Surrogate-model predictions

formula  system  theory  remark  result
HfO2  B_Hf–V_Hf pair with charge -5, monoclinic  ML-estimated r2SCAN  -  rate-limiting migration barrier 2.27 eV
alpha-Al2O3  Ga_Al-Sc_Al pair  surrogate HSE06  shallow levels aren't counted  +1/0 thermodynamic level below the CBM 7.83 eV
4H-SiC  nearest-neighbor pair of a F_i interstitial and B at a C site  surrogate HSE06  -  binding energy (positive if they attract) (between neutral defects) 3.18 eV